# Output of a DFT surrogate for known or invented materials (not calculations)

## Au2 Cu1 In1 Te4 (I$\bar{4}$2m)
ML-DFT (r2SCAN) results
G: 10.7 GPa

## Ge1 Sn2 Te3 Y6 (C2/m)
ML-r²SCAN+rVV10 results
estimated electronic band gap: 0.00 eV